* KNdTeO (space group R-3m), Zr on Nd's site: ML-r2SCAN+rVV10 with HSE06 band edges (remark: further charges may be stable; 4f levels left out) (+/0) level relative to the valence band maximum 1.9 eV
* ZnGa₂SiAs₄ (space group I-42m), Ga-site Sn: ML-HSE06 (remark: further charges may be stable) (+/0) level relative to the valence band maximum 1.7 eV
* AlBO₃ (aluminum orthoborate) (space group R-3c), interstitial O: ML-HSE06 (remark: further charges may be stable) (+/0) level relative to the valence band maximum 0.9 eV
* Ac₂O₂Te (space group I4/mmm), missing O atom: ML-DD-RSH-CAM (remark: further charges may be stable) (+/0) level relative to the valence band maximum 2.5 eV
* Ag2SiSe3 (space group P21/c), interstitial Ag: ML-HSE06 (remark: further charges may be stable) (+/0) level relative to the valence band maximum 1.7 eV
* Ag₂B₂Se₃S (space group C2), Ag-site Sr: ML-HSE06 (remark: further charges may be stable) (+/0) level relative to the valence band maximum 2.4 eV
* BPON₂ (space group Cc), N-site S: ML-DD-RSH-CAM (remark: further charges may be stable) (+/0) level relative to the valence band maximum 5.6 eV
* BaZn₃O₄ (space group Cm), interstitial Ba: ML-HSE06 (remark: further charges may be stable) (+/0) level relative to the valence band maximum 2.9 eV
* CuInSiTe₄ (space group I-4), Si-site vanadium: ML-HSE06 (remark: further charges may be stable) (+/0) level relative to the valence band maximum 0.0 eV
* YVO₄ (yttrium orthovanadate) (space group I4₁/a), vanadium-site Cr: ML-HSE06 (remark: further charges may be stable) (+/0) level relative to the valence band maximum 2.0 eV
* GeSi₃ (space group P-4m2), Ge-site Sb: ML-HSE06 (remark: further charges may be stable) (+/0) level relative to the valence band maximum 0.9 eV
* Cs₃Hg₂SnBi (space group P2₁/m), Cs-site Ge: ML-HSE06 (remark: further charges may be stable) (+/0) level relative to the valence band maximum 0.6 eV
* PbO (space group P4/nmm), La on Pb's site: ML-r2SCAN+rVV10 with HSE06 band edges (remark: further charges may be stable) (+/0) level relative to the valence band maximum 1.9 eV
* FeAsTe (space group P2₁), interstitial Te: ML-HSE06 (remark: further charges may be stable) (+/0) level relative to the valence band maximum 0.8 eV
* BeHgSe₂ (space group P-4m2), Se-site F: ML-HSE06 (remark: further charges may be stable) (+/0) level relative to the valence band maximum 1.0 eV
* SrYAgSe₃ (space group P2₁/m), Se on the Ag site: ML-HSE06 (remark: further charges may be stable) (+/0) level relative to the valence band maximum 0.8 eV
* Mg₂TeSe (space group I-42d), Mg-site vanadium: ML-r2SCAN+rVV10 with HSE06 band edges (remark: further charges may be stable) (+/0) level relative to the valence band maximum 1.4 eV
* Ag₂In₂SeS₃ (space group C2), S-site Cl: ML-HSE06 (remark: further charges may be stable) (+/0) level relative to the valence band maximum 1.4 eV
* Cs₂Se₂ (space group P-62m), Se-site F: ML-HSE06 (remark: further charges may be stable) (+/0) level relative to the valence band maximum 0.6 eV
* Cu₂HgGeS₄ (space group Pmn2₁), Cu-site Mg: ML-HSE06 (remark: further charges may be stable) (+/0) level relative to the valence band maximum 1.2 eV
* CuCa₂O₃ (space group Imm2), interstitial H: ML-HSE06 (remark: further charges may be stable) (+/0) level relative to the valence band maximum 2.0 eV
* CdV₄O₁₁ (space group C2/m), missing O atom: ML-r2SCAN with HSE06 band edges (remark: further charges may be stable) (+/0) level relative to the valence band maximum 3.1 eV
* AcNpN3 (space group R-3c), Np on Ac's site: ML-r2SCAN with HSE06 band edges (remark: further charges may be stable) (+/0) level relative to the valence band maximum 1.2 eV
* gamma-antimony trioxide, Sb-site Te: ML-r2SCAN with HSE06 band edges (remark: further charges may be stable) (+/0) level relative to the valence band maximum 2.6 eV
* CuB₉N (space group Pbcn), N-site O: ML-HSE06 (remark: further charges may be stable) (+/0) level relative to the valence band maximum 2.0 eV
* CdMgS2 (space group P-4m2), interstitial S: ML-r2SCAN with HSE06 band edges (remark: further charges may be stable) (+/0) level relative to the valence band maximum 0.6 eV
* AuAlSnSe₄ (space group I-4), Sn on the Au site: ML-r2SCAN+rVV10 with HSE06 band edges (remark: further charges may be stable) (+/0) level relative to the valence band maximum 1.3 eV
* Be2SnGeAs4 (space group I-4), Ga on Be's site: ML-r2SCAN with HSE06 band edges (remark: further charges may be stable) (+/0) level relative to the valence band maximum 1.2 eV
* SrPb₂O₆ (space group P-31m), interstitial Pb: ML-r2SCAN with HSE06 band edges (remark: further charges may be stable) (+/0) level relative to the valence band maximum 2.3 eV
* SrAu₂O₄ (space group I4₁/a), O-site C: ML-r2SCAN with HSE06 band edges (remark: further charges may be stable) (+/0) level relative to the valence band maximum 1.2 eV
* Al2InS4 (space group P3121), C on S's site: ML-r2SCAN with HSE06 band edges (remark: further charges may be stable) (+/0) level relative to the valence band maximum 1.0 eV
* KTlSe₃ (space group P2₁/c), interstitial Se: ML-r2SCAN+rVV10 with HSE06 band edges (remark: further charges may be stable) (+/0) level relative to the valence band maximum 0.2 eV